Estimates, from a fitted model

fwiw the ML-estimated band-gap energy of Ce3AsO7 (space group Pnma, #62) is 3.20 eV

fwiw the ML-estimated band-gap energy of Li1.99Na0.01Mo4O13 is 3.25 eV

fwiw the ML-estimated band-gap energy of Ca3Si0.47Ge0.53O (space group Imma, #74) is 0.87 eV

fwiw the ML-estimated band-gap energy of ZnY2O4 is 4.60 eV

fwiw the ML-estimated band-gap energy of MgH6O4 is 6.52 eV

fwiw the ML-estimated band-gap energy of Pb0.9978Ca0.0022Se is 0.23 eV

fwiw the ML-estimated band-gap energy of Hg0.46Zn0.54Te (space group Pmn21) is 0.68 eV

fwiw the ML-estimated band-gap energy of InAs2S4Cl is 2.07 eV